Machine-learning estimates, not calculations

An interstitial Co atom paired with a La-for-Hf substitution in HfO₂ (hafnium oxide) (space group Pca2₁) was studied in surrogate hybrid DFT (HSE06), where its binding energy (positive means attraction) for La(Hf)⁻¹ + Coᵢ⁺³ -> (La(Hf)-Coᵢ)⁺² equals 0.85 eV.
Within estimated hybrid DFT (HSE06), interstitial C next to interstitial Cl in β-Ga2O3 (space group C2/m) (remark: shallow levels aren't counted) is found to have a (+3/+2) defect level above the top of the valence band of 1.92 eV.
Within ML-predicted hybrid DFT (HSE06), a C-for-O substitution paired with an Al-for-Sc substitution in cubic scandium oxide (space group Ia3̄) is found to have a binding energy (positive means attraction) for Al(Sc)⁰ + C(O)⁺⁴ -> (Al(Sc)-C(O))⁺⁴ of 1.72 eV.
Within estimated hybrid DFT (HSE06), Cd on B's site next to Ga on B's site in h-BN (space group P63/mmc) is found to have a binding energy (positive means attraction) for Cd(B)⁻¹ + Ga(B)⁰ -> (Cd(B)-Ga(B))⁻¹ of -0.13 eV.
Migration of the B(Zr)–V(Zr) pair in ZrO₂ (zirconia) (space group P4₂/nmc) (tetragonal, 5- charge state) was studied in ML-estimated hybrid DFT (HSE06), where its migration barrier equals 2.4 eV.
Within ML-predicted hybrid DFT (HSE06), Nb on Al's site next to Ta on Al's site in α-Al2O3 (space group R-3c) is found to have a binding energy (positive means attraction) for Nb(Al)⁰ + Ta(Al)⁰ -> (Nb(Al)-Ta(Al))⁰ of 1.26 eV.
Within surrogate hybrid DFT (HSE06), Y on Ti's site next to interstitial Ni in anatase TiO2 (space group I41/amd) is found to have a binding energy (positive means attraction) for neutral defects of 2.52 eV.
Within ML-estimated hybrid DFT (HSE06), a vacancy on the N sublattice paired with an Ag-for-Si substitution in beta-silicon nitride (space group P6₃/m) is found to have a binding energy (positive means attraction) for neutral defects of 5.63 eV.
A Zn-for-C substitution paired with an O-for-C substitution in 3C-silicon carbide was studied in ML-predicted hybrid DFT (HSE06), where its binding energy (positive means attraction) for EF = Ev + Eg/2 equals 1.99 eV.
Within ML-predicted hybrid DFT (HSE06), interstitial Be next to interstitial C in wurtzite AlN (space group P63mc) (remark: shallow levels aren't counted) is found to have a (+4/+2) defect level above the top of the valence band of 0.62 eV.
Within estimated DFT (r2SCAN), Sn migration by the vacancy mechanism in TaN (space group P-6m2) (WC-type, on N's site, paired with a vacancy of N) is found to have a migration barrier of 5.18 eV.
A Si interstitial paired with an interstitial Cr atom in c-silicon was studied in ML-predicted hybrid DFT (HSE06) (remark: shallow levels aren't counted), where its (+2/+1) defect level above the top of the valence band equals 0.07 eV.
Within ML-hybrid DFT (HSE06), a vacancy on the O sublattice paired with a Ca-for-La substitution in hexagonal lanthanum oxide (remark: shallow levels aren't counted) is found to have a (0/-1) defect level above the top of the valence band of 4.4 eV.
An interstitial Na atom paired with a Sr-for-Si substitution in low quartz (silica) was studied in ML-predicted hybrid DFT (HSE06) (remark: shallow levels aren't counted), where its (+1/0) defect level below the bottom of the conduction band equals 6.14 eV.
Cl on O's site next to P on Si's site in HfSiO4 (space group I41/amd) was studied in estimated hybrid DFT (HSE06), where its binding energy (positive means attraction) for Cl(O)⁺¹ + P(Si)⁻¹ -> (Cl(O)-P(Si))⁰ equals 1.54 eV.
Within ML-hybrid DFT (HSE06), a F-for-O substitution paired with an As-for-Si substitution in Si₂N₂O (disilicon dinitride oxide) (space group Cmc2₁) is found to have a binding energy (positive means attraction) for As(Si)⁻³ + F(O)⁻¹ -> (As(Si)-F(O))⁻⁴ of 0.39 eV.
A Ti-for-La substitution paired with a Be-for-La substitution in rhombohedral lanthanum aluminate (space group R3̄c) was studied in surrogate hybrid DFT (HSE06), where its binding energy (positive means attraction) for Be(La)⁻¹ + Ti(La)⁻¹ -> (Be(La)-Ti(La))⁻² equals 0.32 eV.
Within ML-predicted hybrid DFT (HSE06), a Ta-for-Sn substitution paired with a La-for-Sn substitution in rutile tin dioxide is found to have a binding energy (positive means attraction) for La(Sn)⁻¹ + Ta(Sn)⁺¹ -> (La(Sn)-Ta(Sn))⁰ of 0.74 eV.
Within ML-hybrid DFT (HSE06), Al on As's site next to a vacancy of As in zinc-blende AlAs (space group F-43m) (remark: shallow levels aren't counted) is found to have a (+1/0) defect level above the top of the valence band of 0.83 eV.
Migration of the S(C)–V(C) pair in TiC (titanium carbide) (space group Fm3̄m) (rock-salt) was studied in ML-predicted DFT (r2SCAN), where its migration barrier equals 4.16 eV.
Se migration by the vacancy mechanism in ZnO (space group P63mc) (wurtzite, on O's site, paired with a vacancy of O, charge 0) was studied in surrogate hybrid DFT (HSE06), where its migration barrier equals 2.98 eV.
La migration by the interstitial mechanism in GeO2 (space group P42/mnm) (rutile, charge +3) was studied in ML-estimated DFT (r2SCAN), where its migration barrier equals 2.13 eV.
Within surrogate hybrid DFT (HSE06), Lu on Ga's site next to Mo on Ga's site in zinc-blende GaAs (space group F-43m) (remark: shallow levels aren't counted) is found to have a (+2/+1) defect level above the top of the valence band of 0.19 eV.
An interstitial F atom paired with a Sr-for-Hf substitution in ordered Hf₀.₅Zr₀.₅O₂ (space group Pc) (compositionally ordered alloy) was studied in estimated hybrid DFT (HSE06) (remark: shallow levels aren't counted), where its (+1/0) defect level above the top of the valence band equals 0.63 eV.